Output of a DFT surrogate for known or invented materials

Compound  Symmetry  System  Theory  Remark  Result
amorphous La89Ca11 oxynitride with 15% N  -  -  ML-r2SCAN+rVV10  a learned potential made the glass  energy of formation from the elements -3.18 eV/atom
Hf2ZrInO  P4/mmm  -  ML-DFT-r2SCAN  -  Drude plasma energy ħΩ_p 3.73 eV
CaZrxSn1−xO3 (x = 0.5)/YInO3 heterojunction grown on YInO3(001)  -  -  an ML model of a dielectric-dependent hybrid + spin-orbit coupling  this method failed a lab check  VBO (CaZr0.5Sn0.5O3 relative to YInO3) -0.86 eV
SrZrxHf1−xO3 (x = 0.5)/SrZrO3 heterojunction grown on KNbO3(001)  -  -  an ML model of a dielectric-dependent hybrid + spin-orbit coupling  this method failed a lab check  CBO (SrZrO3 relative to SrZr0.5Hf0.5O3) -0.22 eV
Ba2SrAs2S6  Cc, #9  point defect O_As, in the growth that favours it most  ML-r2SCAN+rVV10 with HSE06 band edges  further charges may be stable  defect formation energy E^f for a mid-gap Fermi level 1.82 eV
YIr2/Si(100) interface  -  -  ML-DFT-r2SCAN  -  specific interfacial energy -0.15 J/m²
MgMnB4  Pbam, #55  -  ML-DFT-r2SCAN  -  predicted Eg 0.00 eV
31Y2O3-59.2SiO2-9.9La2O3 glass (mol%)  -  -  ML-DFT-r2SCAN  a learned potential made the glass  predicted band gap (tail states included) 4.53 eV
InPSe2S2  C2  -  ML-r2SCAN+rVV10  -  hole mass 0.89 m0
bismuth in cobalt at 650 K  -  -  ML-DFT-r2SCAN  -  grain-boundary segregation free energy ΔG_seg -1.06 eV
film of P6_3/mcm Ti5Si3(10-10) on Pnma SrV2O6(001)  -  -  ML-r2SCAN+rVV10  this method failed a lab check  interface separation energy 3.11 J/m²
ZnxCd1−xTe (x = 0.75)/AlxGa1−xSb (x = 0.4375) heterojunction grown on GaSb(001)  -  -  ML-HSE06 + spin-orbit coupling  this method failed a lab check  CBO (Al0.4375Ga0.5625Sb relative to Zn0.75Cd0.25Te) -0.05 eV
zinc diarsenide  P4_32_12, #96  point defect Ge_As, in the growth that favours it most  ML-r2SCAN with HSE06 band edges  further charges may be stable  defect formation energy E^f for a mid-gap Fermi level 0.69 eV
AuInTe2  C2/c, #15  -  ML-DFT-r2SCAN  -  high-frequency dielectric constant ε∞ (r2SCAN) 9.5
Sc3CrSn2Te8  P2_12_12_1, #19  (100) face, from the bulk band edges  ML-DFT-HSE06  -  ionisation energy 4.78 eV
P6_3/mmc BN(0001) on I-42d CdSiAs2(110)  -  -  ML-r2SCAN+rVV10 with HSE06 band edges  -  VBO (BN relative to CdSiAs2) -1.58 eV
ordered Zn0.5Mg0.5Te  Pmn2_1, #31  point defect Fe_Zn, in the growth that favours it most  ML-r2SCAN+rVV10 with HSE06 band edges  further charges may be stable  defect formation energy E^f for a mid-gap Fermi level 0.43 eV
Cs9Na6Y9Lu6Pu5Se40  P-1, #2  -  ML-r2SCAN+rVV10  -  hole mass 2.34 m0
TiTaS6  P-1, #2  -  ML-r2SCAN+rVV10  -  shear elastic modulus 25.3 GPa
La2ONBr  C2/m  interstitial O, in the growth that favours it most  ML-r2SCAN with HSE06 band edges  further charges may be stable  defect formation energy E^f for a mid-gap Fermi level 1.57 eV
P63mc GaN(11-20) on P4mm BaTiO3(110)  -  -  ML-r2SCAN+rVV10  this method failed a lab check  interface separation energy 1.33 J/m²
CdS/MgS1−xSex (x = 0.875) heterojunction grown on GaAs(001)  -  -  ML-HSE06 + spin-orbit coupling  this method failed a lab check  VBO (CdS relative to MgS0.125Se0.875) 0.21 eV
BaNiO2  I41/amd  -  ML-DFT-r2SCAN  -  shear elastic modulus 29.6 GPa
Mo2Ga2C  P63/mmc  -  ML-DFT-PBEsol  -  shear elastic modulus 92 GPa
Ti5Ga6Cl30  C2/c, #15  -  ML-r2SCAN+U+rVV10  -  incompressibility 14.3 GPa
zirconium in silver at 650 K  -  -  ML-DFT-r2SCAN  -  grain-boundary segregation free energy ΔG_seg -0.14 eV
glassy Co55B29Zr11Mo5  -  -  ML-DFT-r2SCAN  a learned potential made the glass  mass density (ρ) 7.90 g/cm3
SbSr electrode on amorphous HfSiO4  -  -  ML-DFT-r2SCAN  a learned potential made the glass; this method failed a lab check  effective gate work function φm,eff 3.74 eV
ordered K2Ba0.25Ca0.75HgSbAs  P2_1, #4  -  ML-r2SCAN+rVV10  -  hole mass 0.87 m0
ZrNbWN5  Cmc21  -  ML-DFT-r2SCAN  -  formation energy from the elements -1.02 eV/atom
I-42d SiO2(100) on I4/mcm SrS2(001)  -  -  ML-r2SCAN+rVV10 with HSE06 band edges  -  VBO (SiO2 relative to SrS2) -4.35 eV
cesium tetrachloroplatinate  P4/mmm, #123  -  ML-r2SCAN+rVV10  -  predicted Eg 2.20 eV